% Ni1.87PRh0.13 (P-62m, hexagonal): ML-estimated lattice constant c = 4.026 Å